Estimated by a model fitted to DFT

compound; symmetry; system; method; result
monoclinic HfO2; P21/c; Ba on Hf's site next to interstitial O; ML-predicted hybrid DFT (HSE06); Eb (energy released on pairing) for Fermi level at the host's own trapped hole's level 0.13 eV
monoclinic gallium oxide; -; silver on the gallium site next to interstitial gallium; estimated hybrid DFT (HSE06); Eb (energy released on pairing) for (Ag_Ga–Ga_i)^• formed from Ag_Ga′′ + Ga_i^••• 3.4 eV
Si2N2O (disilicon dinitride oxide); Cmc21, orthorhombic; manganese on the silicon site next to a silicon-site vacancy; ML-hybrid DFT (HSE06); Eb (energy released on pairing) for (Mn_Si–V_Si)′′ formed from Mn_Si^× + V_Si′′ 1.34 eV
diamond-cubic Ge; Fd-3m; Al on Ge's site next to interstitial Cu; surrogate hybrid DFT (HSE06); Eb (energy released on pairing) for Fermi energy at the valence band edge 0.42 eV
argutite (germanium dioxide); -; chromium in an interstitial position next to iron in an interstitial position; ML-estimated hybrid DFT (HSE06); Eb (energy released on pairing) for (Cr_i–Fe_i)^••••• formed from Cr_i^••• + Fe_i^•• -1.44 eV
quartz (silica); P3221, trigonal; calcium on the silicon site next to potassium in an interstitial position; surrogate hybrid DFT (HSE06); Eb (energy released on pairing) for (Ca_Si–K_i)^× formed from Ca_Si′ + K_i^• 1.93 eV
zinc-blende ZnS; F-43m; Hf on Zn's site next to interstitial C; surrogate hybrid DFT (HSE06); Eb (energy released on pairing) for (Hf_Zn–C_i)^•• formed from Hf_Zn^•• + C_i^× 0.65 eV
InGaZnO4 (IGZO); P2/m, monoclinic; antimony on the zinc site next to tungsten on the indium site, ordered alloy; estimated hybrid DFT (HSE06); Eb (energy released on pairing) for neutral defects -0.11 eV